ML-DFT (r2SCAN) predicts that the (110) surface of Sc3RhC4 [C2/m] has an electron work function of 3.53 eV.

ML-r2SCAN+rVV10 gives AgSrSF [P4/nmm] a B0 of 70 GPa.